{"compound": "tetragonal Ag2MgSiS4", "space_group": "I-42m, No. 121", "system": "Ag vacancy defect (VAg)", "method": "ML-HSE06", "remark": "further charges may be stable", "(0/-) charge transition level above the VBM [eV]": 0.20}
{"compound": "monoclinic Sr2Ti3In4", "space_group": "C2/m, No. 12", "method": "ML-r2SCAN", "Drude plasma frequency [eV]": 1.47}
{"compound": "Hf5Sn3/InGaAs2(001)", "method": "ML-r2SCAN with HSE06 band edges", "remark": "this method failed a lab check", "Ec − EF at the interface [eV]": -0.08}
{"compound": "HfW2 on N-terminated diamond(001)", "method": "ML-r2SCAN with HSE06 band edges", "remark": "this method failed a lab check", "Ec − EF at the interface [eV]": 3.47}
{"compound": "orthorhombic La2Pt3", "space_group": "Cmce, No. 64", "method": "ML-r2SCAN", "remark": "without LO-TO splitting", "ω_max(Γ) [1/cm]": 163}
{"compound": "amorphous Ge–Si–As–Te (29 at.% Ge, 22 at.% Si, 21 at.% As and 28 at.% Te)", "method": "ML-r2SCAN+D3", "remark": "a learned potential made the glass", "energy of formation [eV per atom]": 0.06}
{"compound": "tetragonal Al32SnGe15S16", "space_group": "P-4, No. 81", "system": "Al-on-S antisite (AlS), optimal growth conditions for forming the defect", "method": "ML-r2SCAN+rVV10 with HSE06 band edges", "remark": "further charges may be stable", "midgap formation energy [eV]": 2.39}
{"compound": "H16C8NO2", "space_group": "Pmma", "method": "ML-r2SCAN+rVV10", "isotopically pure average lattice thermal conductivity at 300 K (r2SCAN, BTE) [W m-1 K-1]": 2.13}
{"compound": "tetragonal LaPd2Si2 (1 0 3)", "space_group": "I4/mmm, No. 139", "method": "ML-r2SCAN", "E_vac − EF [eV]": 3.73}
{"compound": "triclinic CsRu2(PO4)(SO4)2 (0 1 0)", "space_group": "P-1, No. 2", "system": "from the bulk band edges", "method": "ML-HSE06", "ionisation energy [eV]": 6.27}
{"compound": "monoclinic Li2ZrF6", "space_group": "P2_1/c, No. 14", "method": "ML-r2SCAN", "mh* [m_e]": 13.6}
{"compound": "amorphous silicon boron potassium oxide (B/(Si+B+K) = 0.31, K/(Si+B+K) = 0.02)", "method": "ML-r2SCAN+rVV10", "remark": "a learned potential made the glass", "formation energy E_f [eV per atom]": -2.85}
{"compound": "triclinic Ho2Be(SO4)2(TeO3)2 (0 1 0)", "space_group": "P-1, No. 2", "system": "from the bulk band edges", "method": "ML-r2SCAN", "remark": "4f levels left out", "ionisation energy [eV]": 7.65}
{"compound": "trigonal Cu8IrPt3", "space_group": "P-3m1, No. 164", "method": "ML-r2SCAN", "Drude plasma frequency [eV]": 5.69}
{"compound": "orthorhombic BaMoOF4", "space_group": "Pbcm, No. 57", "method": "ML-r2SCAN+U", "mh* [m_e]": 4.7}
{"compound": "amorphous Ti0.9La0.1O1.95 on monolayer MoTe2", "method": "ML-r2SCAN with hybrid band edges", "remark": "a learned potential made the glass; this method failed a lab check", "electron barrier height [eV]": 0.12}